# ML estimates for real and hypothetical materials (not calculations)

When melt-quenched amorphous Zn$_{0.61}$Ge$_{0.21}$La$_{0.18}$O$_{x}$ is calculated with ML-r²SCAN+rVV10 (remark: a learned potential made the glass), the Young's modulus E is 82 GPa.

When amorphous Y81Ir19 oxide is calculated with ML-r²SCAN+rVV10 (remark: a learned potential made the glass), the Young's modulus E is 108 GPa.

We ran ML-r²SCAN+rVV10 on melt-quenched amorphous O$_{0.73}$Sb$_{0.14}$Ag$_{0.13}$ (remark: a learned potential made the glass) and found that its Young's modulus E is 58 GPa.

When amorphous La38Hf35O27 oxide is calculated with ML-r²SCAN+rVV10 (remark: a learned potential made the glass), the Young's modulus E is 101 GPa.

We ran ML-r2SCAN on melt-quenched amorphous Mo$_{0.51}$N$_{0.4}$Ti$_{0.09}$ (remark: a learned potential made the glass; the modulus is about 15% above a fully relaxed glass's) and found that its Young's modulus E is 215 GPa.

We ran ML-r²SCAN+rVV10 on amorphous As6Sb57Ge37 (remark: a learned potential made the glass) and found that its Young's modulus E is 41.4 GPa.

We ran ML-r²SCAN+rVV10 on melt-quenched amorphous Hf$_{0.78}$Nb$_{0.2}$La$_{0.02}$O$_{x}$ (remark: a learned potential made the glass) and found that its Young's modulus E is 134 GPa.

When a-Fe$_{0.75}$Li$_{0.17}$Co$_{0.04}$Si$_{0.04}$ is calculated with ML-r2SCAN (remark: a learned potential made the glass; the modulus is about 15% above a fully relaxed glass's), the Young's modulus E is 112 GPa.

We ran ML-r²SCAN+rVV10 on melt-quenched amorphous Si$_{0.63}$Bi$_{0.26}$P$_{0.11}$O$_{x}$ (remark: a learned potential made the glass) and found that its Young's modulus E is 54 GPa.

We ran ML-r²SCAN+rVV10 on melt-quenched amorphous In$_{0.74}$Ti$_{0.1}$Hf$_{0.1}$Sn$_{0.06}$O$_{x}$ (remark: a learned potential made the glass) and found that its Young's modulus E is 114 GPa.

When amorphous Zn37Ga33In20Ge10 oxide is calculated with ML-r²SCAN+rVV10 (remark: a learned potential made the glass), the Young's modulus E is 98 GPa.

We ran ML-r²SCAN+rVV10 on melt-quenched amorphous Ta$_{0.74}$B$_{0.14}$Nb$_{0.08}$Zr$_{0.04}$O$_{x}$ (remark: a learned potential made the glass) and found that its Young's modulus E is 85 GPa.

When melt-quenched amorphous silicon calcium oxynitride (Si$_{0.63}$Ca$_{0.37}$O$_{0.531}$N$_{0.733}$) is calculated with ML-r²SCAN+rVV10 (remark: a learned potential made the glass), the Young's modulus E is 123 GPa.

When amorphous Mn43B28Co29 is calculated with ML-r2SCAN (remark: a learned potential made the glass; the modulus is about 15% above a fully relaxed glass's), the Young's modulus E is 181 GPa.

When melt-quenched amorphous Sn$_{0.49}$Se$_{0.26}$S$_{0.25}$ is calculated with ML-r²SCAN+rVV10 (remark: a learned potential made the glass), the Young's modulus E is 27.7 GPa.

We ran ML-r²SCAN+rVV10 on melt-quenched amorphous lanthanum silicon oxynitride (La$_{0.5}$Si$_{0.5}$O$_{1.5}$N$_{0.167}$) (remark: a learned potential made the glass) and found that its Young's modulus E is 82 GPa.

When melt-quenched amorphous hafnium scandium zirconium oxynitride (Hf$_{0.8}$Sc$_{0.13}$Zr$_{0.07}$O$_{0.774}$N$_{0.774}$) is calculated with ML-r²SCAN+rVV10 (remark: a learned potential made the glass), the Young's modulus E is 162 GPa.

We ran ML-r²SCAN+rVV10 on melt-quenched amorphous Ta$_{0.43}$Hf$_{0.32}$Ge$_{0.25}$O$_{x}$ (remark: a learned potential made the glass) and found that its Young's modulus E is 94 GPa.

When melt-quenched amorphous La$_{0.66}$Ta$_{0.28}$Pb$_{0.06}$O$_{x}$ is calculated with ML-r²SCAN+rVV10 (remark: a learned potential made the glass), the Young's modulus E is 81 GPa.

When melt-quenched amorphous Sb$_{0.38}$S$_{0.32}$Ge$_{0.3}$ is calculated with ML-r²SCAN+rVV10 (remark: a learned potential made the glass), the Young's modulus E is 34.3 GPa.

When amorphous S13Ti17Se70 is calculated with ML-r²SCAN+rVV10 (remark: a learned potential made the glass), the Young's modulus E is 18.5 GPa.

We ran ML-r²SCAN+rVV10 on melt-quenched amorphous SiNH (atomic ratio Si:N:H = 55:33:12, 2.495 g/cm3) (remark: a learned potential made the glass) and found that its Young's modulus E is 148 GPa.

When melt-quenched amorphous Hf$_{0.73}$Ba$_{0.27}$O$_{x}$ is calculated with ML-r²SCAN+rVV10 (remark: a learned potential made the glass), the Young's modulus E is 96 GPa.

We ran ML-r²SCAN+rVV10 on melt-quenched amorphous Hf$_{0.91}$P$_{0.09}$O$_{x}$ (remark: a learned potential made the glass) and found that its Young's modulus E is 138 GPa.